Output of a DFT surrogate for materials that may not exist

| crystal | space group | method | me* [mₑ] |
|---|---|---|---|
| K2BeO2 | P42/nmc | ML-DFT-r2SCAN | 0.50 |
| AgCaF3 | R-3c | ML-r2SCAN+U | 0.58 |
| YLiCsI5 | R-3, rhombohedral | ML-r2SCAN+rVV10 | 2.15 |
| BPH8C9NF4 | P-1, triclinic | ML-r2SCAN+rVV10 | 4.4 |
| Ca3Na2Br8 | C2/m, monoclinic | ML-r2SCAN+rVV10 | 0.42 |
| Sn5Mg15O24 | C2, monoclinic | ML-DFT-r2SCAN | 0.64 |
| Zr2HfN4 | R-3m, rhombohedral | ML-DFT-r2SCAN | 0.57 |
| BiPO4 | P21 | ML-HSE06 with spin-orbit coupling where it matters, over all directions | 0.97 |
| C15H10CsNO4 | P21, monoclinic | ML-r2SCAN+rVV10 | 8.6 |
| SmBa2F7 | C2/c, monoclinic | ML-DFT-r2SCAN | 0.95 |
| Al7Si16AsO48 | P1, triclinic | ML-r2SCAN+rVV10 | 8.6 |
| Np2RbSbO8 | Cm, monoclinic | ML-r2SCAN+rVV10 | 4.8 |